Machine-learning estimates, not calculations

We ran ML-predicted HSE06 hybrid DFT on the (P$_\text{Hf}$–B$_\text{Hf}$) defect complex in ferroelectric orthorhombic hafnium oxide and found that its binding energy E$_b$ (isolated defects minus complex) for Fermi level at the host's own trapped hole's level is 0.9 eV.